Machine-learning estimates, not calculations

{"compound": "Cu(111) on Pd2Si(11−21) (Fe2P structure)", "method": "estimated r2SCAN+rVV10", "remark": "this method has passed no lab check, and failed one on pairs that react", "interfacial cleavage energy [J/m^2]": 2.85}
{"compound": "hexagonal lanthanum (0001) with a tin (110) overlayer", "method": "estimated r2SCAN+rVV10", "work of separation (WoS) [J/m^2]": 2.39}
{"compound": "P63/mmc Sr(0001) on I4/mcm TlInTe2(100)", "method": "estimated r2SCAN+rVV10", "remark": "this method failed a lab check: work of separation", "work of separation (WoS) [J/m^2]": 1.27}
{"compound": "Cu2HgSiSe4 (010) with a zirconium nitride (100) overlayer", "method": "estimated r2SCAN+rVV10", "remark": "this method failed a lab check: work of separation", "work of separation (WoS) [J/m^2]": 1.15}
{"compound": "InGaAs2 (100) [zincblende (110)] with an indium monotelluride (100) overlayer", "method": "estimated r2SCAN+rVV10", "remark": "this method failed a lab check: work of separation", "work of separation (WoS) [J/m^2]": 0.59}
{"compound": "copper(II) sulfide (0001) with a β-Co (111) overlayer", "method": "estimated r2SCAN+rVV10", "work of separation (WoS) [J/m^2]": 2.82}
{"compound": "Gd3NbO7 (100) with a copper zinc germanium sulfide (110) overlayer", "method": "estimated r2SCAN+rVV10", "work of separation (WoS) [J/m^2]": 1.37}
{"compound": "Ti5Si4 (001) with a tantalum carbide (100) overlayer", "method": "estimated r2SCAN+rVV10", "work of separation (WoS) [J/m^2]": 2.24}
{"compound": "praseodymium oxyiodide (001) with a zirconium trialuminide (001) overlayer", "method": "estimated r2SCAN+rVV10", "remark": "this method failed a lab check: work of separation", "work of separation (WoS) [J/m^2]": 0.48}
{"compound": "copper germanium telluride (010) with a silver (100) overlayer", "method": "estimated r2SCAN+rVV10", "work of separation (WoS) [J/m^2]": 0.98}
{"compound": "gallium arsenate (0001) with an osmium (0001) overlayer", "method": "estimated r2SCAN+rVV10", "remark": "this method failed a lab check: work of separation", "work of separation (WoS) [J/m^2]": 1.84}
{"compound": "sodium (110) with a lead (100) overlayer", "method": "estimated r2SCAN+rVV10", "work of separation (WoS) [J/m^2]": 0.91}
{"compound": "scandium monogermanide (010) with an yttrium monosilicide (111) overlayer", "method": "estimated r2SCAN+rVV10", "work of separation (WoS) [J/m^2]": 1.66}
{"compound": "V3B2 (110) with a PtIn2 (111) overlayer", "method": "estimated r2SCAN+rVV10", "work of separation (WoS) [J/m^2]": 2.97}
{"compound": "niobium pentoxide (100) with a Ti5Te4 (110) overlayer", "method": "estimated r2SCAN+rVV10", "remark": "this method failed a lab check: work of separation", "work of separation (WoS) [J/m^2]": 0.8}
{"compound": "Co(0001) on TiC(001) (rock salt structure)", "method": "estimated r2SCAN+rVV10", "remark": "this method has passed no lab check, and failed one on pairs that react", "interfacial cleavage energy [J/m^2]": 3.28}